Values estimated by a neural network for known or invented materials (not calculations).

formula, symmetry, system, functional, remark, result
Si0.58Al0.24La0.18O1.79 glass, -, -, ML-r²SCAN, a learned potential made the glass, predicted gap with tail states 4.4 eV
Hf0.53Zn0.47O1.53 glass, -, -, ML-r2SCAN+rVV10, a learned potential made the glass, E 122 GPa
Sr2Sb2Te5, P21/c, (101) surface, ML-r²SCAN, -, ionisation energy 4.8 eV
Hf3InB4Bi(0001) surface, P3m1, -, ML-r²SCAN, -, workfunction 4.2 eV